Machine-learned estimates follow: all values approximate what the named method would give, and none is a calculation or measurement. Some random noise has been added.

Property: binding energy (positive if they attract) (between neutral defects); system: the Al–Mg complex (Al_{i}–Mg_{Ge}) in diamond-cubic Ge (Fd-3m); estimated HSE06 hybrid DFT value: about 1.6 eV.
The table lists the estimated HSE06 hybrid DFT binding energy Eb (neutral defects, > 0 is attractive) for the Li–S complex (Li(Si)–S(Si)) in silicon as 3.0 eV.
We consider a Fe–Li defect pair (Feᵢ–Liᵢ) in Si, for which the estimated HSE06 hybrid DFT binding energy Eb for neutral defects (energy released on pairing) is 0.8 eV.
As for an indium atom occupying a silicon lattice site adjacent to a zirconium atom occupying a silicon lattice site in zinc-blende SiGe (F-43m, alloy in an ordered configuration), the pairing energy (energy released on pairing) for neutral pair from neutral constituents with estimated HSE06 hybrid DFT comes out at about 0.6 eV.
This section concerns a single S2SiV defect in diamond-cubic Ge (Fd-3m) (remark: all defects neutral), whose total binding energy in estimated HSE06 hybrid DFT is 4.24 eV.
Turning to Al on Ge's site next to interstitial Au in zinc-blende SiGe (F-43m, an ordered alloy), the estimated HSE06 hybrid DFT pair binding energy for neutral defects (energy released on pairing) amounts to 1.08 eV.
Next is a complex of the O interstitial and substitutional Co on the Si site in zincblende SiGe (F-43m, an ordered alloy), where estimated HSE06 hybrid DFT puts the pair binding energy (positive = bound) for neutral pair from neutral constituents at 0.65 eV.
System: the hydrogen-titanium pair (H_{Si}–Tiᵢ) in silicon (Si); functional: estimated HSE06 hybrid DFT; E_bind (neutral defects, isolated defects minus complex): 2.8 eV.
This section concerns one N atom in an interstitial position held at the GaV cluster in diamond-cubic Ge (Fd-3m), whose interstitial trapping energy (energy before capture minus energy after, neutral charge states throughout) in estimated HSE06 hybrid DFT is about 3.6 eV.
When the Zn_i defect held at a monovacancy with three P substituted in its first shell in diamond cubic Si (Fd-3m) is treated with estimated HSE06 hybrid DFT, the trapping energy (energy released when the neutral cluster binds one more neutral interstitial) is 4.89 eV.
Note on the Cl_i defect bound to a vacancy with four Mg on neighbouring lattice sites in diamond-cubic Ge (Fd-3m): interstitial detachment energy (cost of moving the added interstitial far from the cluster, all species neutral) with estimated HSE06 hybrid DFT is 5.4 eV.
Here the complex binding energy for neutral pair from neutral constituents (energy released on pairing) for a Ti interstitial next to substitutional Ru in α-Ge is given by estimated HSE06 hybrid DFT as 2.6 eV.
The table lists the estimated HSE06 hybrid DFT E_b (> 0 is attractive) for neutral defects for a P dopant on a Si site adjacent to a Sb dopant on a Ge site in zinc-blende Si0.5Ge0.5 (No. 216, an ordered alloy) as about 0.44 eV.
According to estimated HSE06 hybrid DFT, the overall binding energy for a vacancy decorated with one Sn and two Be on adjacent substitutional sites in Si (remark: all defects neutral) equals about 3.9 eV.
Evaluating the binding energy (positive if they attract) (between neutral defects) for B incorporated on the Si sublattice adjacent to Na incorporated on the Si sublattice (B(Si)–Na(Si)) in zinc-blende SiGe (F-43m, chemically ordered alloy) with estimated HSE06 hybrid DFT gives about 0.8 eV.
For the binding energy E_b (neutral pair from neutral constituents, positive if bound) for a nearest-neighbor Zn(Ge)–Au(i) pair in germanium, the estimated HSE06 hybrid DFT value is 0.9 eV.
